Properties predicted by machine learning for real and hypothetical materials (not first-principles results)

With ML-r²SCAN, we obtain for C4H7N3O3 [#14] a vibrational energy at 0 K of 209 meV per atom.
With ML-r²SCAN+U, we obtain for silver magnesium fluoride (Ag3MgF8) [#225] a vibrational energy at 0 K of 42.6 meV per atom.
With ML-r²SCAN+U, we obtain for lutetium titanium oxide (LuTiO3) [#9] a vibrational energy at 0 K of 63.3 meV per atom.
Calculations on Hf4Co12SiB [Pnma] with ML-r²SCAN yield a vibrational energy at 0 K of 40.5 meV per atom.
Calculations on Ir3Pd5Pb [P-31m] with ML-r²SCAN yield a vibrational energy at 0 K of 23.0 meV per atom.
Calculations on Ag2C2S7 [#15] with ML-r²SCAN yield a vibrational energy at 0 K of 56.6 meV per atom.
Calculations on BaB2Te4 [#66] with ML-r²SCAN+rVV10 yield a vibrational energy at 0 K of 38.4 meV per atom.
With ML-r²SCAN, we obtain for CaAl2(P2O7)2 [P-1] a vibrational energy at 0 K of 101 meV per atom.